In$_{0.125}$Al$_{0.125}$Ga$_{0.75}$As/GaAs, coherently strained to (110)-oriented Si$_{0.03}$Ge$_{0.97}$ was studied in ML-HSE06 + SOC (remark: this method failed a lab check), where its conduction-band edge of GaAs above that of In$_{0.125}$Al$_{0.125}$Ga$_{0.75}$As equals 0.00 eV.
Within ML-r2SCAN+rVV10, triclinic ZnInO(AsO$_{4}$) (P1) is found to have a predicted E$_{g}$ of 2.18 eV.
the tetragonal AcRh$_{2}$Sn$_{2}$ (103) surface (I4/mmm) was studied in ML-r²SCAN, where its work function equals 3.89 eV.
Within ML-r²SCAN, tetragonal TaWC (P4/nmm) is found to have a rigidity modulus of 179 GPa.
Within ML-r2SCAN+rVV10, K2NaGa3Sn15 (P1) (temperature: 300) is found to have a direction-averaged phonon thermal conductivity of the isotopically pure crystal at room temperature from the Boltzmann transport equation with r2SCAN of 0.57 W/(m·K).
CeThN2 (R-3m) was studied in ML-r2SCAN+rVV10, where its predicted E$_{g}$ equals 0.00 eV.
Within ML-r2SCAN+rVV10, Mn2GePdSe6 (C2/m) is found to have a heat of formation of -0.49 eV/atom.
fcc Cu(111)/tetragonal Ca$_{4}$As$_{2}$O(101), lattice match 3 was studied in ML-r2SCAN+rVV10 with HSE06 band edges (remark: this method failed a lab check), where its n-type Schottky barrier height equals 0.71 eV.